Estimates, from a fitted model

For each compound: ML-estimated atomic volume Ω [Å³]; ML-estimated melting point [K]; ML-estimated modulus of rigidity [GPa]; ML-estimated thermal conductivity k [W/m·K]
DyBa2B2ClO6 | 16.0 1742 31.5 2.0
VCsSe2O8 | 16.4 832 16.5 1.4
Al0.96Ga0.04As | 23 1810 42.4 33
H5AlC3PClSe2 | 16.1 509 6.4 1.6
Nb3Y6PO15 | 13.4 2207 70 2.2
Li2MnSn2C6O12 | 14.5 804 16.5 2.1
Bi2MgY3Rb3O10 | 16.9 1522 35.9 1.1
PtBa2OF6 | 15.7 1208 21.8 1.1
N6H15As2OCl3 | 11.0 438 7.4 1.4
PH9N3Br3 | 13.8 388 5.5 1.2
CCsInO5 | 15.6 1208 23.5 1.6
ReSb2O2F14 | 15.2 437 9.3 1.1
Hf3La4Se6O6 | 20 2054 45.0 2.2
Mo6Co4Cl6O13 | 15.5 1127 25.3 3.7
LuFeB0.06Si0.94 | 16.4 1740 64 4.3
B4SeBr4 | 24 493 6.1 1.9
Ir3Al2F3O12 (P2_1, no. 4) | 11.9 996 49.4 5.9
LaH10C2Cl3O3 (P-1) | 12.1 501 8.9 1.5
Ru6Tb2Si5 (P4/mbm, no. 127) | 15.5 2104 93 19
OsEr | 19.3 2330 58 42
Ag3PN3SO6 | 13.9 621 10.2 0.65
BaCdSe2 | 30 1383 19.7 0.9
VK2SO4F3 | 15.4 807 13.7 1.2
SnK2CaS4 | 26 1228 13.4 1.4
Ca2HoP2 | 24 1988 38.6 9
CuVCs2S4 | 29 1130 10.1 1.0
SnCsAs | 36 928 13.4 1.0
SiZr2Te4O14 | 14.6 1298 32.1 1.4
MnCuH4CsF6 | 12.7 656 13.7 1.0
CuYCaTe3 | 28 1420 19.8 1.2
Mo2YKO8 | 14.6 1405 25.7 3.1
NiGa2AgP3H4O14 (C2/c, no. 15) | 10.2 1010 37.2 1.7